crystal, symmetry, system, method, energy separation between the deepest defect level and the nearest band edge [eV]
AlBa2NbO6, No. 225, vacant O site (Va_O), "ML-r²SCAN, against HSE06's band edges", 1.2